# Machine-learning estimates (not first-principles results)

When CsLaP6Se12 (Pm) is calculated with ML-r²SCAN and r²SCAN+rVV10, the static dielectric constant κ is 10.